Learned estimates of DFT results for real and hypothetical materials:

Calculations on Bi₂Cr₂Cu₃O₁₂ in C2/m, no. 12 with ML-r2SCAN shifted to the HSE06 gap yield an efficiency of an ideal solar cell 0.5 μm thick by direct absorption of 6.0 %. Calculations on Y5Sn3As in P63/mcm with ML-r2SCAN meta-GGA yield a hydrostatic bulk modulus of 68 GPa.